NiCO5 (P1) by ML-r2SCAN+U+rVV10 => upper limit of the phonon spectrum 1675 cm^-1
TlSe3I (Pmna) by ML-r2SCAN+rVV10 => upper limit of the phonon spectrum 258 cm^-1
PdBa3Se2S2O14 (C2/c) by ML-r²SCAN => upper limit of the phonon spectrum 1141 cm^-1
Ni7CaBa8F32 (P1) by ML-r2SCAN+U => upper limit of the phonon spectrum 518 cm^-1
PdCs2F4 (C2/m) by ML-r²SCAN => upper limit of the phonon spectrum 556 cm^-1
potassium bromide (KBr) (Fm-3m) by ML-r2SCAN+rVV10 => upper limit of the phonon spectrum 162 cm^-1
MnZn4S5 (Cm) by ML-r²SCAN => upper limit of the phonon spectrum 352 cm^-1
MgGaBiF9 (P2/c) by ML-r2SCAN+U => upper limit of the phonon spectrum 610 cm^-1